Values estimated by a neural network.

With ML-r²SCAN, we obtain for Al2 La5 Zn1 (I4/mcm, no. 140) an ωp of 1.99 eV. With ML-r²SCAN, we obtain for Al6 Ru5 Zn1 (Immm, no. 71) an ωp of 3.86 eV. Calculations on LaAgGa (P-31m) with ML-r²SCAN yield an ωp of 3.02 eV. Calculations on V2AlN (P63/mmc) with ML-r2SCAN, from the Fermi surface yield an average plasma frequency of 3.14 eV. Calculations on ScPtCu4 (P6/mmm) with ML-r²SCAN yield an ωp of 5.28 eV. Calculations on Mg1 Pt4 Si3 Y2 (P-4m2, no. 115) with ML-r²SCAN yield an ωp of 4.33 eV. Calculations on TlHf2S4 (P21/m) with ML-r2SCAN+rVV10 yield an ωp of 2.47 eV. Calculations on Hf1 Nb3 Ru4 (Pmmm, no. 47) with ML-r2SCAN+rVV10, from the Fermi surface yield an average plasma frequency of 4.74 eV.